Surrogate-model predictions

formula, method, remark, ideal work of separation (W_sep) [J/m^2]
rhombohedral GeTe(11-20)/orthorhombic PbO(100), ML-predicted r2SCAN+rVV10, -, 0.32
P63/mmc La(0001) on Pm-3n Nb3Au(111), ML-predicted r2SCAN+rVV10, -, 2.97
CsCl-type TbZn(111)/cubic LiCl(100), ML-predicted r2SCAN+rVV10, this method failed a lab check: work of separation, 0.57
cubic FeNi3(111)/MAX-phase Ti2AlN(0001), ML-predicted r2SCAN+rVV10, -, 5.33